Estimates, from a fitted model

Columns: ML-estimated formation enthalpy [eV per atom]; ML-estimated mean atomic volume [Å³]
TlSeCl is -0.60, 29
Pm-3m IrO is -0.36, 11.0
NiSiO₃ is -2.38, 10.1
Al3Sn2 is 0.01, 23
CuI₂ is -0.23, 32
SrSi₂O₆ is -3.08, 13.3
P-3m1 Zn(BH4)2 is -0.03, 10.4
Ho₄Au₂O₉ is -2.76, 13.4
GeRu₀.₀₅₄Rh₁.₀₂₆ is -0.56, 14.7
OTl (No. 227) is -0.77, 17.3
InSiP is -0.25, 23
Nb₀.₂₃Ta₀.₆₉As is -0.64, 17.3
K2SnF6 is -2.98, 15.2
Mo₅Zn₃ is -0.03, 14.9
Ba₂YCr₃O₇ is -2.81, 13.5
Cs₂SeF₆ is -2.35, 20
ZrF₂ is -3.28, 13.1
PdP is -0.49, 15.5
Y0.71Er0.29Fe2 is -0.12, 16.5
MgTeO₄ (No. 13) is -1.88, 10.9
Cmcm Li2Cd is -0.19, 19.0
Hf₀.₃₈Ti₀.₆₂H₂ is -0.48, 7.8
Bi₄SeO₈ is -1.17, 16.2
Rh₂NbIn (No. 225) is -0.49, 15.9
RbS₂ is -0.81, 30
Bi2O is -0.56, 23
K₂CoC₃Br₁₂Cl₄ is -0.62, 30
LuN₃Cl₁₂ is -0.57, 26
Ba2Bi is -0.93, 43
RbPt₂ is -0.19, 21
LuO is -3.09, 13.1
SrCa₂(PO₄)₂ is -3.25, 12.1